| Compound | Functional | Remark | Result |
|---|---|---|---|
| a-InGaO3–4H-SiC interface | ML-r2SCAN with hybrid band edges | a learned potential made the glass; this method failed a lab check | ΔE_c (InGaO3 relative to 4H-SiC) -1.85 eV |
| amorphous Be0.8Ta0.2O1.11N0.12 on 4H-SiC | ML-r2SCAN with hybrid band edges | a learned potential made the glass; this method failed a lab check | ΔE_c (Be0.8Ta0.2O1.11N0.12 relative to 4H-SiC) 0.79 eV |
| amorphous Al0.9P0.1O1.5 on GaN | ML-r2SCAN with hybrid band edges | a learned potential made the glass; this method failed a lab check | ΔE_c (Al0.9P0.1O1.5 relative to GaN) 2.96 eV |
| a-Pr0.7Ti0.3ON0.43–4H-SiC interface | ML-r2SCAN with hybrid band edges | a learned potential made the glass; this method failed a lab check; 4f levels left out | ΔE_c (Pr0.7Ti0.3O1N0.43 relative to 4H-SiC) -0.17 eV |
| a-Ti0.9Be0.1O1.38N0.35–gallium nitride interface | ML-r2SCAN with hybrid band edges | a learned potential made the glass; this method failed a lab check | ΔE_c (Ti0.9Be0.1O1.38N0.35 relative to GaN) 0.23 eV |
| a-Ba0.8Be0.2O–4H-SiC interface | ML-r2SCAN with hybrid band edges | a learned potential made the glass; this method failed a lab check | ΔE_c (Ba0.8Be0.2O1 relative to 4H-SiC) -0.29 eV |
| a-SrO–indium phosphide interface | ML-r2SCAN with hybrid band edges | a learned potential made the glass; this method failed a lab check | ΔE_c (SrO relative to InP) 1.62 eV |
| amorphous Ca0.6Al0.4O1.2 on monolayer MoS2 | ML-r2SCAN with hybrid band edges | a learned potential made the glass; this method failed a lab check | ΔE_c (Ca0.6Al0.4O1.2 relative to MoS2) 3.37 eV |
| amorphous BAsO4 on GaN | ML-r2SCAN with hybrid band edges | a learned potential made the glass; this method failed a lab check | ΔE_c (BAsO4 relative to GaN) 2.61 eV |
| a-Al0.7Sc0.3O0.91N0.39–single-layer molybdenum ditelluride interface | ML-r2SCAN with hybrid band edges | a learned potential made the glass; this method failed a lab check | ΔE_c (Al0.7Sc0.3O0.91N0.39 relative to MoTe2) 1.69 eV |
| a-Ir0.9La0.1O1.5–4H-SiC interface | ML-r2SCAN with hybrid band edges | a learned potential made the glass; this method failed a lab check | ΔE_c (Ir0.9La0.1O1.5 relative to 4H-SiC) 0.16 eV |
| a-Ca0.7Si0.3O1.3–single-layer molybdenum disulfide interface | ML-r2SCAN with hybrid band edges | a learned potential made the glass; this method failed a lab check | ΔE_c (Ca0.7Si0.3O1.3 relative to MoS2) 3.52 eV |
| a-Si0.9Mn0.1O1.16N0.5–gallium nitride interface | ML-r2SCAN with hybrid band edges | a learned potential made the glass; this method failed a lab check | ΔE_c (Si0.9Mn0.1O1.16N0.5 relative to GaN) 3.08 eV |
| a-Si0.6Al0.4O1.1N0.47–single-layer molybdenum disulfide interface | ML-r2SCAN with hybrid band edges | a learned potential made the glass; this method failed a lab check | ΔE_c (Si0.6Al0.4O1.1N0.47 relative to MoS2) 2.38 eV |
| a-Al0.6Zr0.4O1.7–germanium interface | ML-r2SCAN with hybrid band edges | a learned potential made the glass; this method failed a lab check | ΔE_c (Al0.6Zr0.4O1.7 relative to Ge) 2.62 eV |
| a-Al0.5Sn0.5O1.5N0.17–single-layer tungsten disulfide interface | ML-r2SCAN with hybrid band edges | a learned potential made the glass; this method failed a lab check | ΔE_c (Al0.5Sn0.5O1.5N0.17 relative to WS2) -0.52 eV |
| a-Pr0.8B0.2O1.5–silicon interface | ML-r2SCAN with hybrid band edges | a learned potential made the glass; this method failed a lab check; 4f levels left out | ΔE_c (Pr0.8B0.2O1.5 relative to Si) 2.00 eV |
| a-Zr0.7Co0.3O1.85–gallium nitride interface | ML-r2SCAN with hybrid band edges | a learned potential made the glass; this method failed a lab check | ΔE_c (Zr0.7Co0.3O1.85 relative to GaN) 1.09 eV |
| a-La0.6Si0.4O1.7–SiGe3 interface | ML-r2SCAN with hybrid band edges | a learned potential made the glass; this method failed a lab check | ΔE_c (La0.6Si0.4O1.7 relative to SiGe3) 3.08 eV |
| a-Mg0.6Ti0.4O1.4–single-layer molybdenum ditelluride interface | ML-r2SCAN with hybrid band edges | a learned potential made the glass; this method failed a lab check | ΔE_c (Mg0.6Ti0.4O1.4 relative to MoTe2) 1.72 eV |
| a-Sc0.7Hf0.3O1.65–gallium nitride interface | ML-r2SCAN with hybrid band edges | a learned potential made the glass; this method failed a lab check | ΔE_c (Sc0.7Hf0.3O1.65 relative to GaN) 1.76 eV |
| a-Hf0.8Y0.2O1.9–gallium nitride interface | ML-r2SCAN with hybrid band edges | a learned potential made the glass; this method failed a lab check | ΔE_c (Hf0.8Y0.2O1.9 relative to GaN) 1.81 eV |
| amorphous Si0.8Mg0.2O1.8 on SiGe | ML-r2SCAN with hybrid band edges | a learned potential made the glass; this method failed a lab check | ΔE_c (Si0.8Mg0.2O1.8 relative to SiGe) 3.29 eV |
| a-Al2O3–SiGe interface | ML-r2SCAN with hybrid band edges, after melting in r2SCAN | this method failed a lab check | ΔE_c (Al2O3 relative to SiGe) 2.07 eV |